ML-r2SCAN meta-GGA predicts that RhAuPd4Si2 (No. 10) has an ω_p of 4.46 eV.
ML-r2SCAN meta-GGA gives Fe2MnIn4 (No. 139) an ω_p of 3.15 eV.
ML-r2SCAN meta-GGA gives Sc6Ge2Se3S (C2/m) an ω_p of 3.71 eV.
ML-r2SCAN meta-GGA predicts that La2Pt4P3 (No. 47) has an ω_p of 2.95 eV.
ML-r2SCAN meta-GGA gives CaNi4Ag (No. 216) an ω_p of 3.75 eV.
ML-r2SCAN meta-GGA predicts that Zr4Cu3As8 (No. 115) has an ω_p of 4.42 eV.
ML-r2SCAN meta-GGA gives CaAg6O8 (No. 200) an ω_p of 2.35 eV.
ML-r²SCAN+rVV10 predicts that NiCrTe4 (No. 12) has an ω_p of 3.36 eV.
ML-r2SCAN meta-GGA predicts that ScCo6Ga2 (No. 12) has an ω_p of 4.11 eV.
ML-r2SCAN meta-GGA predicts that Pd9Cu2Ge (P4/mmm) has an ω_p of 4.31 eV.
ML-r2SCAN meta-GGA predicts that CaLaCu2Si2 (P-3m1) has an ω_p of 3.54 eV.
ML-r2SCAN meta-GGA gives SrRuPF (No. 129) an ω_p of 2.53 eV.
ML-r2SCAN meta-GGA predicts that Y2Fe4Ge3P (P4mm) has an ω_p of 2.82 eV.
ML-r2SCAN meta-GGA gives Mg4Zn3Si (No. 123) an unscreened plasma frequency ω_p from the r²SCAN functional of 8.23 eV.
ML-r2SCAN meta-GGA gives Ni3Ir2P3 (No. 139) an ω_p of 3.95 eV.
ML-r2SCAN meta-GGA predicts that Au2CuAlS4 (No. 82) has an ω_p of 2.69 eV.